Tc3CsFr2Cl6F12 (No. 57) by ML-r²SCAN shifted to the HSE06 gap → static electronic birefringence 0.143
Li2UO5B (No. 63) by ML-r²SCAN+U shifted to the HSE06 gap → static electronic birefringence 0.118
GaAl2As3 (No. 119) by ML-r²SCAN+rVV10 shifted to the HSE06 gap → static electronic birefringence 0.0059
KRb2CaOsF10 (P21) by ML-r²SCAN shifted to the HSE06 gap → static electronic birefringence 0.0089
LiTl2Ni2AgF12 (P-1) by ML-r²SCAN shifted to the HSE06 gap → static electronic birefringence 0.075
Ni3Ti6Te4O8 (No. 2) by ML-r²SCAN+rVV10 shifted to the HSE06 gap → static electronic birefringence 0.83
In2KLaSe4 (No. 10) by ML-r²SCAN+rVV10 shifted to the HSE06 gap → static electronic birefringence 0.209
Cr4Ti3ZrBa8O24 (No. 160) by ML-r²SCAN+U shifted to the HSE06 gap → static electronic birefringence 0.160